crystal, space group, theory, direct optical absorption onset E_onset at 1 μm⁻¹ [eV]
Ga₄V₂O₁₁, #155, ML-r²SCAN shifted to the HSE06 gap, 4.75
LaAsSe₃, #62, ML-r²SCAN shifted to the HSE06 gap, 1.11
CuMg₂V₂O₈, #14, ML-r²SCAN shifted to the HSE06 gap, 3.72
Cs2KYbF6, Fm-3m, ML-r²SCAN shifted to the HSE06 gap, 8.34
Na₂GeO₃, #12, ML-r²SCAN shifted to the HSE06 gap, 5.34
In₂Bi₂W₃S₃O₁₂, #1, ML-r²SCAN shifted to the HSE06 gap+SOC, 2.67
CsCrF₅, #12, ML-r²SCAN+U shifted to the HSE06 gap, 3.89
SrNi₂F₆, #139, ML-r²SCAN shifted to the HSE06 gap, 6.38
CH3Cl, Cmc21, ML-r²SCAN+rVV10 shifted to the HSE06 gap, 7.48
Cs₃AlF₆, #148, ML-r²SCAN shifted to the HSE06 gap, 8.85
C4H10N12O2, Cc, ML-r²SCAN+rVV10 shifted to the HSE06 gap, 4.13
CaGe₂S₄, #62, ML-r²SCAN+rVV10 shifted to the HSE06 gap, 2.65
C₂H₅ClN₆PbS, #14, ML-r²SCAN+rVV10 shifted to the HSE06 gap, 4.28
Ag₃BS₃, #15, ML-r²SCAN shifted to the HSE06 gap, 2.49
KNa₄Fe₇TeNO₁₉, #2, ML-r²SCAN+U shifted to the HSE06 gap, 2.97
LiBGeO₄, #13, ML-r²SCAN shifted to the HSE06 gap, 6.71
Ca2SnTeS6, P21/c, ML-r²SCAN shifted to the HSE06 gap, 1.87
K₄Na₃La₃Be₂S₁₀, #9, ML-r²SCAN shifted to the HSE06 gap, 3.64
LiTb₂RuO₆, #14, ML-r²SCAN+rVV10 shifted to the HSE06 gap, 2.72
KLiPdN₂Cl₂O₄, #2, ML-r²SCAN shifted to the HSE06 gap, 3.57
Sr₃Sn₂N₄, #14, ML-r²SCAN+rVV10 shifted to the HSE06 gap, 1.90
Rb₃(AsF₆)Br₂, #12, ML-r²SCAN+rVV10 shifted to the HSE06 gap, 4.85
LiCrNiF₈, #53, ML-r²SCAN+U shifted to the HSE06 gap, 2.71
Cs₄Li₂SbAs, #38, ML-r²SCAN+rVV10 shifted to the HSE06 gap, 1.64
Nd₆Hf₃Zn₁₀Se₁₇S₈, #164, ML-r²SCAN shifted to the HSE06 gap, 2.43
BaSrCa6Ge4, Pmc21, ML-r²SCAN shifted to the HSE06 gap, 0.83
Ag₃TaCl₂F₆, #119, ML-r²SCAN shifted to the HSE06 gap, 4.64
Cs₂HfTe₂Pd₃O₁₂, #11, ML-r²SCAN shifted to the HSE06 gap, 3.10
TaOF₃, #2, ML-r²SCAN+rVV10 shifted to the HSE06 gap, 6.40
AlO₂, #12, ML-r²SCAN+rVV10 shifted to the HSE06 gap, 6.44
Sc₂O₂Se, #194, ML-r²SCAN shifted to the HSE06 gap, 3.25
Ag₂InBiTe₄, #82, ML-r²SCAN+rVV10 shifted to the HSE06 gap, 1.41